Rough figures, taken from calculations and perturbed at random

approximate HSE06 gives nitrogen substituting for oxygen next to nitrogen in place of one oxygen atom in monoclinic HfO2 [P21/c] a +3/+2 ionization level above the VBM of 2.84 eV.